Machine-learning estimates, not calculations

According to ML-predicted r2SCAN+rVV10, tetragonal CoPt(001)/1T-PtTe2(0001) has a work of separation of 1.89 J/m².